Q: What does ML-r2SCAN with HSE06 band edges give for NbCr2 on c-BN(001) (remark: this method failed a lab check)?
A: The Φ$_{Bn}$ is 3.23 eV.

Q: What does ML-r2SCAN give for (Al$_{2}$O$_{3}$)$_{0.561}$(SiO$_{2}$)$_{0.374}$(Y$_{2}$O$_{3}$)$_{0.065}$ glass (remark: a learned potential made the glass)?
A: The per-atom formation energy is -3.13 eV/atom.

Q: What does ML-r2SCAN give for the CoGa$_{3}$–InAs(110) interface?
A: The energy per unit interface area is 0.82 J/m^2.

Task: estimate the ML-r2SCAN with hybrid band edges result for amorphous Ga0.6Al0.4O1.5 on 4H-SiC (remark: a learned potential made the glass; this method failed a lab check).
Answer: conduction band discontinuity ΔE$_{c}$ (positive if higher in Ga$_{0.6}$Al$_{0.4}$O$_{1.5}$) -0.46 eV

Q: What does ML-r2SCAN give for Cd$_{16}$AuSi$_{15}$O$_{48}$ (space group P1)?
A: The estimated band gap is 0.82 eV.

Task: estimate the ML-r2SCAN result for FeRu$_{3}$Si$_{4}$ (space group P4$_{3}$32).
Answer: estimated band gap 0.00 eV

Q: What does an ML model of the study of a defect (r2SCAN+rVV10, against HSE06's band edges, with one trapped carrier's self-interaction removed) give for N on O's site in TiGeO3 (space group R-3) (remark: further charges may be stable)?
A: The E$_{f}$(defect) at E$_{F}$ = (E$_{V}$ + E$_{C}$)/2 for the most favorable chemical potentials is 1.35 eV.

Task: estimate the ML-r2SCAN+rVV10 result for BiOI(001) [P4/nmm] on top of Nb$_{5}$Te$_{4}$(100) [I4/m] (remark: this method failed a lab check).
Answer: work of separation per unit area 0.24 J/m^2